These notes report only estimates from a machine-learned model of what the named methods would give, not calculations or measurements. Some random noise has been added.

Density functional theory with estimated HSE06 puts the pair binding energy for a substitutional Cd atom directly beside an interstitial Al atom in diamond (remark: all defects neutral) at 5.0 eV.
Estimated HSE06 | the nearest-neighbour configuration of Al occupying one Ge site and an interstitial Hf atom in SiGe (F-43m) (remark: all defects neutral) | pair binding energy | 1.5 eV
The short answer is that the estimated HSE06 interstitial binding energy (relative to the existing neutral cluster and a distant neutral interstitial, positive if bound) for the defect in germanium made by adding the W_i defect to a single Sb2V defect is about 2.27 eV.
In this work, the neutral binding energy (referenced to the two isolated neutral defects, positive if pairing is favoured) for Li at a site normally held by Hf and interstitial Ag in adjacent positions in the polar orthorhombic HfO2 lattice at the estimated HSE06 level is about 6.7 eV.
Result for Ag(111) in contact with LaAlO3(10-14) (rhombohedral perovskite structure) across an interface containing Cl at a coverage of 1/4 ML (remark: not checked against measurements), estimated r2SCAN level, relaxed work of separation (cost per unit area of detaching the film, with the impurity on the more favourable face): 0.3 J/m2.
